Machine-learning estimates, not calculations

{"compound": "rutile titanium(IV) oxide", "space_group": "P4_2/mnm, tetragonal", "system": "complex of a beryllium-for-titanium substitution and an arsenic-for-titanium substitution", "method": "estimated HSE06 hybrid DFT", "remark": "shallow levels aren't counted", "transition level ε(2+/+) measured down from the CBM [eV]": 3.06}
{"compound": "elemental silicon (Si)", "system": "complex of a manganese interstitial and substitutional sulfur", "method": "ML-predicted HSE06 hybrid DFT", "Eb for S_Si⁺ + Mn_i⁺ → (S_Si–Mn_i)²⁺ (> 0 is attractive) [eV]": 0.78}
{"compound": "tetragonal zirconium oxide", "space_group": "P4_2/nmc, tetragonal", "system": "vacancy-mediated tantalum diffusion on the zirconium sublattice, q=-3", "method": "surrogate r2SCAN meta-GGA", "migration barrier [eV]": 3.41}
{"compound": "zinc-blende SiGe", "space_group": "F-43m", "system": "Fe on Ge's site next to interstitial H, an ordered alloy", "method": "ML-predicted HSE06 hybrid DFT", "Eb for Fe_Ge⁰ + H_i⁺ → (Fe_Ge–H_i)⁺ (> 0 is attractive) [eV]": 0.61}
{"compound": "m-hafnium dioxide", "system": "complex of a titanium-for-hafnium substitution and a boron-for-hafnium substitution", "method": "surrogate HSE06 hybrid DFT", "Eb for Fermi level at the conduction band minimum (> 0 is attractive) [eV]": -0.5}
{"compound": "zircon-type hafnium(IV) silicate", "system": "complex of a zirconium-for-silicon substitution and a manganese-for-hafnium substitution", "method": "ML-estimated HSE06 hybrid DFT", "Eb for Mn_Hf²⁺ + Zr_Si⁰ → (Mn_Hf–Zr_Si)²⁺ (> 0 is attractive) [eV]": 0.4}
{"compound": "beta-trisilicon tetranitride", "space_group": "P6_3/m, hexagonal", "system": "complex of a tin-for-silicon substitution and a hafnium-for-silicon substitution", "method": "surrogate HSE06 hybrid DFT", "Eb for Hf_Si⁰ + Sn_Si⁰ → (Hf_Si–Sn_Si)⁰ (> 0 is attractive) [eV]": -0.1}
{"compound": "zincblende zinc(II) sulfide", "space_group": "F-43m, cubic", "system": "vacancy-mediated hafnium diffusion on the zinc sublattice, q=0", "method": "ML-estimated r2SCAN meta-GGA", "migration barrier [eV]": 1.57}